These calculated values have been blurred a little, so none is exact.

If you need the pair binding energy (energy released on pairing) for neutral pair from neutral constituents for a substitutional Be impurity at the Ga site paired with a substitutional Si impurity at the Sb site in zinc-blende gallium antimonide, approximate HSE gives -0.5 eV.
The approximate HSE data give the pair binding energy (energy released on pairing) for neutral pair from neutral constituents for a substitutional C atom paired with a substitutional In atom in diamond-cubic germanium as 0.31 eV.
Approximate HSE | a substitutional Al impurity at the Si site paired with O at an interstitial site in β-silicon nitride (P6₃/m, #176) | pair binding energy (energy released on pairing) for neutral pair from neutral constituents | 0.5 eV
For a substitutional Al impurity at the Zr site paired with a vacancy on the O sublattice in m-zirconium dioxide, the pair binding energy (energy released on pairing) for neutral pair from neutral constituents expected from approximate HSE is about 3.83 eV.
For a system consisting of Si on La's site next to interstitial O in hexagonal La2O3 (P-3m1), the approximate HSE pair binding energy (energy released on pairing) for neutral pair from neutral constituents is about 2.63 eV.
For a system consisting of a Be-vacancy complex in carbon (Fd3̄m, #227), the approximate HSE pair binding energy (energy released on pairing) for neutral pair from neutral constituents is 5.0 eV.
This section concerns Hf on Si's site next to interstitial K in alpha-quartz SiO2 (P3221) (remark: the host may rearrange around Hf_Si–K_i(0)), whose pair binding energy (energy released on pairing) for neutral pair from neutral constituents in approximate HSE is 1.50 eV.
With approximate HSE, the pair binding energy (energy released on pairing) for neutral pair from neutral constituents for a substitutional Al impurity at the Ga site paired with a substitutional Zr impurity at the Ga site in monoclinic gallium(III) oxide is -0.7 eV.
Note on a substitutional Al impurity at the Si site paired with a substitutional Al impurity at the Si site in 4H-silicon carbide: pair binding energy (energy released on pairing) for neutral pair from neutral constituents with approximate HSE is 0.14 eV.
This section concerns a substitutional Zr impurity at the Ga site paired with a vacancy on the O sublattice in monoclinic gallium(III) oxide, whose pair binding energy (energy released on pairing) for neutral pair from neutral constituents in approximate HSE is about -0.8 eV.
In the approximate HSE description of a substitutional Hf impurity at the Al site paired with a substitutional Y impurity at the Al site in wurtzite aluminum nitride (P6₃mc, #186), the pair binding energy (energy released on pairing) for neutral pair from neutral constituents is about 0.37 eV.
With exchange and correlation described by approximate HSE, the pair binding energy (energy released on pairing) for neutral pair from neutral constituents for a C-on-Si antisite paired with a Si-on-C antisite in 4H-silicon carbide is 2.3 eV.
When a substitutional Se impurity at the S site paired with a vacancy on the Mo sublattice in molybdenite (molybdenum disulphide) (P6₃/mmc, #194) is treated with approximate HSE, the pair binding energy (energy released on pairing) for neutral pair from neutral constituents is 0.0 eV.
For an oxygen divacancy in cubic yttria (Ia3̄, #206), approximate HSE gives the pair binding energy (energy released on pairing) for neutral pair from neutral constituents as about 0.00 eV.
The approximate HSE functional places the pair binding energy (energy released on pairing) for neutral pair from neutral constituents for P on S's site next to Se on S's site in 2H-MoS2 (P63/mmc) (remark: P_S–Se_S(-1) has its parts in two layers) at 0.18 eV.
Within approximate HSE, the pair binding energy (energy released on pairing) for neutral pair from neutral constituents for a substitutional Be impurity at the Ga site paired with a substitutional Si impurity at the Ga site in CuAu-type InGaAs₂ (an ordered alloy) (remark: Be_Ga–Si_Ga(0) can rearrange into a lower defect) comes to 0.83 eV.
